# Neural-network predictions for real and hypothetical materials (not first-principles results)

YInV2O8 (I-4m2); ML-r²SCAN; zero point energy: 72.0 meV/atom
RbPO2N2H4 (P43212); ML-r²SCAN; zero point energy: 183 meV/atom
NaSr4Li7Ge4Se16 (I222); ML-r2SCAN+rVV10; zero point energy: 31.0 meV/atom
double perovskite Nd2CoMnO6; ML-r2SCAN+U; zero point energy: 62.0 meV/atom
Lu2WO6 (P212121); ML-r²SCAN; zero point energy: 65.8 meV/atom
Ca2BeP2 (P2/c); ML-r²SCAN; zero point energy: 47.8 meV/atom
CsZn3S2 (C2/m); ML-r²SCAN; zero point energy: 27.8 meV/atom
Ga3In (Pm-3m); ML-r²SCAN; zero point energy: 16.5 meV/atom
NaPbP3O9 (R-3); ML-r²SCAN; zero point energy: 90 meV/atom
NiGa2SiO6 (R3); ML-r2SCAN+U; zero point energy: 80 meV/atom
AlCr4InSb2O12 (R3); ML-r2SCAN+U; zero point energy: 71.8 meV/atom
Y2Zn(SO4)2(PuO3)2 (C222); ML-r²SCAN; zero point energy: 77 meV/atom
orthorhombic caesium perrhenate; ML-r²SCAN; zero point energy: 62.0 meV/atom
Ca3Fe2PtO9 (P63mc); ML-r2SCAN+U; zero point energy: 60.3 meV/atom
ZnC2H6 (P21/c); ML-r²SCAN; zero point energy: 209 meV/atom
Ca6U2InGa (R-3m); ML-r²SCAN; zero point energy: 21.4 meV/atom
Ag6CdF12 (R-3); ML-r²SCAN; zero point energy: 33.8 meV/atom
Pa2Cr3Ir6Pd4 (R3m); ML-r²SCAN; zero point energy: 26.3 meV/atom
Y6Bi17PdO36 (P1); ML-r²SCAN; zero point energy: 50.4 meV/atom
MgNiBi (F-43m); ML-r²SCAN; zero point energy: 28.5 meV/atom
V2Se5 (I4/m); ML-r2SCAN+rVV10; zero point energy: 31.4 meV/atom
La2Y2Se3N2 (C2/c); ML-r2SCAN+rVV10; zero point energy: 37.9 meV/atom
Ag2B2S5 (Cmcm); ML-r²SCAN; zero point energy: 57.3 meV/atom
PuSn5 (P6/mmm); ML-r²SCAN; zero point energy: 15.4 meV/atom